Crystal; Space group; Method; Imaginary dielectric function ε2 (interband only) at 1.5 eV
Al2Ba2Cu5Si2Zr6; Cmm2; ML-r²SCAN; 22.6
AuYZn2; Cmcm; ML-r²SCAN; 19.9
V3Zn31Ru2; P-1; ML-r²SCAN; 34.8
Al6Ba2La4Ti3; P1; ML-r²SCAN; 27.6